ML-r2SCAN predicts that Pm2Ir2In2Rh [P3m1, trigonal] has a plasma frequency of 3.40 eV.